# Output of a DFT surrogate for known or invented materials

ZrO2 covered by Y3Nb, with 2 O/nm² at the interface | ML-r2SCAN (remark: a learned potential made the glass; this method failed a lab check) | effective work function (EWF): 3.52 eV
ZrO2 covered by largely disordered LuZn, with 7 O/nm² at the interface | ML-r2SCAN (remark: a learned potential made the glass; this method failed a lab check) | effective work function (EWF): 3.55 eV
SiO2 covered by Mo3In | ML-r2SCAN (remark: a learned potential made the glass; this method failed a lab check) | effective work function (EWF): 4.14 eV
ZrO2 covered by crystalline CdTi | ML-r2SCAN (remark: a learned potential made the glass; this method failed a lab check) | effective work function (EWF): 3.64 eV
HfO2 covered by crystalline VWC2 | ML-r2SCAN (remark: a learned potential made the glass; this method failed a lab check) | effective work function (EWF): 4.39 eV
SiO2 covered by Ba3Zn | ML-r2SCAN (remark: a learned potential made the glass; this method failed a lab check) | effective work function (EWF): 2.81 eV
crystalline HfTl on amorphous HfO2 with 2 O/nm² between them | ML-r2SCAN (remark: a learned potential made the glass; this method failed a lab check) | effective work function (EWF): 3.66 eV
Al3Au on amorphous ZrO2 | ML-r2SCAN (remark: a learned potential made the glass; this method failed a lab check) | effective work function (EWF): 3.62 eV
HfO2 covered by BeY, with 2 O/nm² at the interface | ML-r2SCAN (remark: a learned potential made the glass; this method failed a lab check) | effective work function (EWF): 3.33 eV
PtTc on amorphous Al2O3 | ML-r2SCAN (remark: a learned potential made the glass; this method failed a lab check) | effective work function (EWF): 4.85 eV
HfSiO4 covered by MgNi, with 4.5 O/nm² at the interface | ML-r2SCAN (remark: a learned potential made the glass; this method failed a lab check) | effective work function (EWF): 4.01 eV
ZrO2 covered by MnW | ML-r2SCAN (remark: a learned potential made the glass; this method failed a lab check) | effective work function (EWF): 4.11 eV